Estimates, from a fitted model

For each compound: ML-estimated Debye temperature [K]; ML-estimated volume per atom [Å³/atom]
YGePt 284 19.09
Zn0.33Co0.67S (zinc cobalt sulfide) 345 16.94
LuIrB2Au2 274 14.00
Ba4Eu2SiNi4P8 280 22.1
ScNb2B2 (scandium niobium boride) 612 13.24
Ti-Sn compound TiSn 321 20.3
GdMoO 357 15.89
NaFe0.96Co0.04As (sodium iron cobalt arsenide) 280 18.39
Y-Au-Al compound YAuAl3 367 19.16
Cu3In6Rh4Se18 (copper indium rhodium selenide) 203 22.6
SrCu2P1.7Sb0.3 278 18.09
K2Rh3C3 (potassium rhodium carbide) 251 20.9
As3Te4 181 28.0
KGeSb 218 31.8
Hf0.16Ta0.84 241 18.83
CaMn2Zn9As8 (calcium manganese zinc arsenide) 280 20.0